Estimates for ideal, clean interfaces

We ran ML-predicted r²SCAN+rVV10 on the P$\bar{3}$m1 silver subfluoride (10$\bar{1}$0)/P6$_{3}$/mmc YCuO$_{2}$(10$\bar{1}$0) interface (remark: this method failed a lab check: work of separation) and found that its ideal work of separation is 1.2 J m-2.
When P-421m BaTe3(101) on R-3m RbPrSe2(0001) is calculated with ML-predicted r²SCAN+rVV10, the ideal work of separation is 0.5 J m-2.
We ran ML-predicted r²SCAN+rVV10 on the Pnma nickel germanide (001)/P2$_{1}$/m Nb$_{2}$Se$_{3}$(10$\bar{1}$) interface and found that its ideal work of separation is 0.9 J m-2.
We ran ML-predicted r²SCAN+rVV10 on the Fm$\bar{3}$m cobalt(110)/Pm$\bar{3}$n tungsten(111) interface and found that its ideal work of separation is 5.6 J m-2.
We ran ML-predicted r²SCAN+rVV10 on the Pnnm bismuth oxysulfide (110)/F$\bar{4}$3m boron phosphide (111)A interface and found that its ideal work of separation is 0.8 J m-2.
When the I4/mmm NbGa$_{3}$(001)/P6$_{3}$/mmc titanium silicon carbide (0001) interface is calculated with ML-predicted r²SCAN+rVV10, the ideal work of separation is 4.3 J m-2.
We ran ML-predicted r²SCAN+rVV10 on the Fm$\bar{3}$m neodymium monoselenide (100)/P6$_{3}$/mmc Pt$_{2}$Si$_{3}$(10$\bar{1}$0) interface and found that its ideal work of separation is 1.7 J m-2.
We ran ML-predicted r²SCAN+rVV10 on the P$\bar{6}$m2 molybdenum monocarbide (11$\bar{2}$0)/Fm$\bar{3}$m silver(100) interface and found that its ideal work of separation is 2.6 J m-2.
We ran ML-predicted r²SCAN+rVV10 on Fm-3m Li2O(111) on R-3m GeSb2Te4(0001) and found that its ideal work of separation is 0.3 J m-2.
When Ag(001) on ScB2(10−11) (aluminium diboride structure) is calculated with ML-predicted r²SCAN+rVV10 (remark: this method has passed no lab check, and failed one on pairs that react), the ideal work of separation is 2.2 J m-2.
We ran ML-predicted r²SCAN+rVV10 on the P4$_{1}$32 Ta$_{3}$Al$_{2}$C(100)/Fm$\bar{3}$m zirconium nitride (100) interface and found that its ideal work of separation is 3.5 J m-2.
When the Fm$\bar{3}$m actinium(100)/Pm$\bar{3}$n tungsten(100) interface is calculated with ML-predicted r²SCAN+rVV10, the ideal work of separation is 3.2 J m-2.
We ran ML-predicted r²SCAN+rVV10 on the C2/m tantalum ditelluride (20$\bar{1}$)/P$\bar{3}$m1 magnesium chloride (0001) interface (remark: this method failed a lab check: work of separation) and found that its ideal work of separation is 0.2 J m-2.
When the P$\bar{3}$m1 Li$_{2}$CeP$_{2}$(10$\bar{1}$1)/Pmn2$_{1}$ AgCu$_{2}$PS$_{4}$(010) interface is calculated with ML-predicted r²SCAN+rVV10, the ideal work of separation is 0.6 J m-2.
We ran ML-predicted r²SCAN+rVV10 on the P3$_{1}$21 IrGe$_{4}$(10$\bar{1}$1)/F$\bar{4}$3m silicon carbide (100) interface (remark: this method failed a lab check: work of separation) and found that its ideal work of separation is 3.9 J m-2.
When I4/mmm Gd2BiO2(001) on Fm-3m La(111) is calculated with ML-predicted r²SCAN+rVV10, the ideal work of separation is 2.5 J m-2.
When the Pnma Pd$_{3}$B(001)/I4/mcm silver tetrafluoroaurate (110) interface is calculated with ML-predicted r²SCAN+rVV10 (remark: this method failed a lab check: work of separation), the ideal work of separation is 1.2 J m-2.
We ran ML-predicted r²SCAN+rVV10 on the P6$_{3}$/mmc lithium niobite (0001)/Pnma calcium orthogermanate (010) interface and found that its ideal work of separation is 1.5 J m-2.
When the P4$_{2}$/mnm tin dioxide (101)/Pnna bismuth niobate (010) interface is calculated with ML-predicted r²SCAN+rVV10, the ideal work of separation is 1.4 J m-2.
We ran ML-predicted r²SCAN+rVV10 on the R$\bar{3}$m strontium nitride iodide (0001)/R$\bar{3}$m RbSmSe$_{2}$(10$\bar{1}$4) interface and found that its ideal work of separation is 0.2 J m-2.
We ran ML-predicted r²SCAN+rVV10 on Ir(001) on Ru-ended RuSi(111) (caesium chloride structure) (remark: this method has passed no lab check, and failed one on pairs that react) and found that its ideal work of separation is 4.4 J m-2.
We ran ML-predicted r²SCAN+rVV10 on the P$\bar{3}$m1 Co$_{2}$AlSi$_{2}$(01$\bar{1}$1)/Fd$\bar{3}$m carbon(111) interface (remark: this method failed a lab check: work of separation) and found that its ideal work of separation is 4.5 J m-2.
We ran ML-predicted r²SCAN+rVV10 on the Fm$\bar{3}$m silver(110)/P2$_{1}$3 PtAl(110) interface and found that its ideal work of separation is 2.4 J m-2.
We ran ML-predicted r²SCAN+rVV10 on the lead(111)/zirconium nitride (001) interface (remark: this method has passed no lab check, and failed one on pairs that react) and found that its ideal work of separation is 1.2 J m-2.